Estimated by a model fitted to DFT

Within ML-predicted HSE, an As-for-Zr substitution next to a Ti-for-Zr substitution in ordered Hf0.5Zr0.5O2 [No. 7] (long-range-ordered alloy) (remark: shallow levels aren't counted) is found to have an E(+3/+2) - E_VBM of 0.42 eV.